None of the values below was calculated or measured; each is a machine-learned estimate of what the named method would yield. Some random noise has been added.

ML-r2SCAN meta-GGA predicts the relaxed work of separation for Sn(100) on TaN(11-20) (ε-TaN type) with 6.7 atoms of B per square nanometre trapped beneath the film (remark: not checked against measurements) to be about 1.1 J/m².
Within ML-r2SCAN meta-GGA, the work of separation (relaxed, with the impurity staying on whichever surface gives the lower energy) for rock salt-type LiF(110) covered first with 3.8 atoms of Cl per square nanometre and then with Rh(111) (remark: not checked against measurements) comes to 0.01 J/m².
For the complex formed when interstitial Pt joins a complex of one vacancy and four Sn on adjoining lattice sites in diamond cubic Si (Fd-3m), the sequential binding energy (energy with which the preformed neutral cluster holds one further neutral interstitial) expected from ML-HSE06 hybrid DFT is 1.8 eV.
The neutral-interstitial binding energy that ML-HSE06 hybrid DFT assigns to a monovacancy with four N substituted in its first shell in diamond-cubic Ge (Fd-3m) after capturing the vanadium interstitial is 2.1 eV.
For substitutional Zn on the Si site in the interfacial region of a-Ga2O3/Si(100) (remark: an idealized interface; a learned potential made the glass), ML-r2SCAN meta-GGA gives the bulk-to-interface transfer energy (dopant energy at the best interface site minus that in the semiconductor) as 0.1 eV.
If you need the binding energy (positive if they attract) (between neutral defects) for the Pd-Ru pair (Pd_i–Ru_i) in diamond cubic silicon, ML-HSE06 hybrid DFT gives 1.2 eV.
As for Ru(0001) on BaO-terminated cubic perovskite-type BaZrO3(001) with H at a dose of 1.2e15 cm^-2 where the two meet (remark: not checked against measurements), the separation energy per unit area (after relaxation, impurity kept on the side that minimizes the energy) with ML-r2SCAN meta-GGA comes out at 0.49 J/m².
